Surrogate-model predictions

Within ML-predicted r2SCAN+rVV10, a fcc Pd(100)/orthorhombic CaZrO$_3$(001) junction (remark: this method failed a lab check: work of separation) is found to have a work of interfacial separation of 1.5 J m⁻².
Within ML-predicted r2SCAN+rVV10, a B2 YAg(111)/B2 ErMg(111) junction is found to have a work of interfacial separation of 2.6 J m⁻².
a rhombohedral HgIn(01-12)/cubic FeCo(110) junction was studied in ML-predicted r2SCAN+rVV10, where its work of interfacial separation equals 2.4 J m⁻².
Within ML-predicted r2SCAN+rVV10, a tetragonal Ta$_3$B$_2$(110)/trigonal BaMg$_2$P$_2$(10-11) junction (remark: this method failed a lab check: work of separation) is found to have a work of interfacial separation of 2 J m⁻².
Within ML-predicted r2SCAN+rVV10, a L10 MnPt(101)/hexagonal LiPd(0001) junction is found to have a work of interfacial separation of 3.4 J m⁻².
Within ML-predicted r2SCAN+rVV10, a cubic TaN(100)/rhombohedral SnSb$_2$Te$_4$(0001) junction (remark: this method failed a lab check: work of separation) is found to have a work of interfacial separation of 0.9 J m⁻².
a hexagonal Hf(10-10)/orthorhombic Sr$_2$Ge(001) junction was studied in ML-predicted r2SCAN+rVV10 (remark: this method failed a lab check: work of separation), where its work of interfacial separation equals 1.7 J m⁻².
Within ML-predicted r2SCAN+rVV10, a cubic MgAu(100)/TiO$_2$(100) (P4$_2$/mnm) junction (remark: this method failed a lab check: work of separation) is found to have a work of interfacial separation of 1.8 J m⁻².
a hexagonal Ti(10-10)/tetragonal BaTe$_2$(100) junction was studied in ML-predicted r2SCAN+rVV10 (remark: this method failed a lab check: work of separation), where its work of interfacial separation equals 2.4 J m⁻².
the barium nickelate (11-20) (P6<sub>3</sub>/mmc)/SrCaGe(100) (Pnma) interface was studied in ML-predicted r2SCAN+rVV10, where its work of interfacial separation equals 1.9 J m⁻².
Within ML-predicted r2SCAN+rVV10, an Au(001) coating on Si-terminated W$_5$Si$_3$(110) (W5Si3 type) (remark: this method has passed no lab check, and failed one on pairs that react) is found to have a work of separation (WoS) of 2.4 J m⁻².
Within ML-predicted r2SCAN+rVV10, Pm-3m ThRh3(111) on Pm-3m NdB6(111) is found to have a work of interfacial separation of 3.8 J m⁻².